Approximate values from a learned model for possibly hypothetical materials (not first-principles results).

crystal & space group & case & functional & remark & result \\
\hline
Mg$_8$In$_2$Sb & C2/m & - & ML-DFT (r2SCAN) & - & shear modulus 15.8 GPa \\
face-centered cubic Pt(111)/B1 MgO(100) Schottky contact & - & - & ML-r²SCAN+rVV10 with HSE06 band edges & this method failed a lab check & electron barrier 4.32 eV \\
Rb$_3$NbSe$_4$ & I$\bar{4}$3m & (110) facet, from the bulk band edges & ML-r²SCAN+rVV10 & - & ionization potential 4.35 eV \\
SrLi$_4$Co$_3$AsO$_{12}$ & P2$_1$ & - & ML-r²SCAN+U & - & shear modulus 57 GPa \\
Ba$_5$SSe$_3$ & P3m1 & - & ML-vdW-DF3-opt2 & - & estimated band gap 0.00 eV \\
Be$_2$GeO$_4$ & Pmn2$_1$ & point defect B$_\text{Ge}$ & ML-hybrid DFT (HSE06) & further charges may be stable & transition level above valence band (0/-1) 1.51 eV \\
CuTiO$_2$(TeO$_3$) & P2$_1$2$_1$2$_1$ & - & ML-hybrid DFT (HSE06) & - & estimated band gap 3.50 eV \\
amorphous Ge28Se51Te21 & - & - & ML-DFT (r2SCAN) & a learned potential made the glass & static dielectric constant 11.1 \\